All values below are estimates from a machine-learned model of what the named method would give, not calculations or measurements. Some random noise has been added.

The dopant segregation energy obtained with ML-predicted r2SCAN for an interstitial N atom at the junction of Ca and Si(110) (remark: an idealized interface) is about -3.2 eV.
With ML-predicted r2SCAN, the solute segregation energy (energy with the dopant at its preferred interface site less that with it in the semiconductor) for interstitial Ag at the junction of Er5Si3 and SiGe(001) (remark: an idealized interface) is -2.64 eV.
Using ML-predicted r2SCAN, we find that the dopant segregation energy (positive if the dopant prefers the semiconductor interior to every interface site) for the Mn interstitial located at the Si(001)/Hf3Si2 boundary (remark: an idealized interface) is -1.7 eV.
Turning to an interstitial O atom at the buried interface of Sc (hcp)-covered SiGe(001) (remark: an idealized interface), the ML-predicted r2SCAN best-site segregation energy amounts to -2.81 eV.
As for a single Nb interstitial where Hf5Si3 (Mn5Si3 type) meets Ge(110) (remark: an idealized interface), the dopant segregation energy (best interface site relative to the semiconductor interior, negative if the interface is preferred) with ML-predicted r2SCAN comes out at -3.92 eV.
The segregation energy (dopant energy at the best interface site minus that inside the semiconductor) obtained with ML-predicted r2SCAN for Ga at a site normally held by Ge located at the Ge(110)/NiB boundary (remark: an idealized interface) is -0.4 eV.
ML-predicted r2SCAN dopant segregation energy (best interface site relative to the semiconductor interior, negative if the interface is preferred) for interstitial H at an interface site in the Ti5Si3 (Mn5Si3 type)/Ge(110) stack (remark: an idealized interface): about -1.90 eV.
Applied to Sc at an interstitial site at an interface site in the Nb3Ge/Si(001) stack (remark: an idealized interface), ML-predicted r2SCAN gives the segregation energy per dopant atom as about -2.98 eV.
We report the ML-predicted r2SCAN minimum segregation energy (interface minus semiconductor interior, at the most favourable site) for interstitial Co at the junction of Mo2C and Si(110) (remark: an idealized interface) as -2.04 eV.
With the ML-predicted r2SCAN functional, the best-site segregation energy (interface minus semiconductor interior) for Ga on a host lattice site located at the Si(001)/Ba (bcc) boundary (remark: an idealized interface) works out to -1.04 eV.
Note that the ML-predicted r2SCAN best-site segregation energy (interface minus semiconductor interior) for an extra B atom between lattice sites at the interface that Si(001) forms with Cd (remark: an idealized interface) is about -2.2 eV.
